WHf3 (Cmme, #67) by ML-r²SCAN → predicted energy gap 0.00 eV
Zn4PdSc (F-43m, #216) by ML-r²SCAN → predicted energy gap 0.00 eV
potassium metasilicate (Cmcm, #63) by ML-r2SCAN+U → predicted energy gap 4.57 eV
RbNbSBr4 (C2) by ML-r2SCAN+rVV10 → predicted energy gap 1.91 eV
RhNi5Se8 (C222, #21) by ML-rev-vdW-DF2 → predicted energy gap 0.00 eV
VHf2P3O14 (Fmm2, #42) by ML-r2SCAN+U → predicted energy gap 2.14 eV
TmV31C31H (C2/m) by ML-r²SCAN (remark: 4f levels left out) → predicted energy gap 0.00 eV
Na2Sr3V2PdF16 (P-1) by ML-r2SCAN+U → predicted energy gap 1.19 eV